Machine-learning estimates, not calculations

- iron monosilicide (110)/boron phosphide (110) junction: ML-r²SCAN+rVV10 W_sep 3.1 J m-2